Surrogate-model predictions

- quartz-type GeO2, S substituting for O beside substitutional S on the O sublattice: surrogate HSE06 (remark: shallow levels aren't counted) E(+2/+1) − E_VBM 2.11 eV
- cubic ZnSe, Li atom occupying a Zn site next to a Fe interstitial: ML-HSE06 (remark: shallow levels aren't counted) ε(+1/0) − E_V 0.93 eV
- tetragonal SrTiO3, Ta on Sr's site next to Y on Sr's site: estimated HSE06 (remark: shallow levels aren't counted) thermodynamic +3/+2 level above the valence band 3.07 eV
- cubic Sc2O3, nearest-neighbor pair of a Fe atom at an interstitial site and B on the Sc site: ML-predicted HSE06 (remark: shallow levels aren't counted) E(+2/+1) − E_VBM 2.77 eV
- fluorite CaF2, Ag on Ca's site next to Cl on F's site: ML-estimated HSE06 (remark: shallow levels aren't counted) thermodynamic charge transition level (-1/-2) from the valence band 9.34 eV
- wurtzite GaN, interstitial C next to interstitial Ga: ML-predicted HSE06 (remark: shallow levels aren't counted) 0/-1 thermodynamic level (from VBM) 3.19 eV
- zinc-blende BAs, Na_B-Si_B pair: ML-HSE06 (remark: shallow levels aren't counted) +1/0 level relative to the VBM 0.41 eV
- hexagonal La2O3, O vacancy with substitutional C on the La site as its nearest neighbour: ML-HSE06 (remark: shallow levels aren't counted) +4/+3 level relative to the VBM 0.44 eV
- bixbyite In2O3, H interstitial beside Re replacing an In atom: estimated HSE06 (remark: shallow levels aren't counted) transition level above valence band (+3/+2) 1.97 eV
- wurtzite AlN (P63mc), Si replacing an Al atom beside substitutional Mn on the Al sublattice: estimated HSE06 (remark: shallow levels aren't counted) transition level for +3/+2 relative to the VBM 0.03 eV
- HfO2 (Pca21), substitutional Nb on the Hf site and Sn substituting for Hf side by side: ML-estimated HSE06 (remark: shallow levels aren't counted) transition level above valence band (-5/-6) 6.07 eV
- 4H-SiC (P63mc), F on C's site next to Ta on C's site: ML-estimated HSE06 (remark: shallow levels aren't counted) thermodynamic +2/+1 level above the valence band 2.18 eV
- beta-Ga2O3 (C2/m), Sb_Ga substitution paired with a Fe_i interstitial: surrogate HSE06 (remark: shallow levels aren't counted) thermodynamic +3/+2 level above the valence band 2.75 eV
- β-Si3N4, substitutional Se on the N sublattice beside substitutional O on the N sublattice: ML-estimated HSE06 (remark: shallow levels aren't counted) transition level above valence band (0/-2) 4.56 eV
- HfZrO4 (Pc), P on O's site next to Sb on Zr's site, an ordered alloy: ML-estimated HSE06 (remark: shallow levels aren't counted) ε(+6/+4) above the valence band maximum 1.83 eV
- zinc-blende GaAs, Fe on Ga's site next to a vacancy of Ga: surrogate HSE06 (remark: shallow levels aren't counted) transition level above valence band (-1/-2) 0.49 eV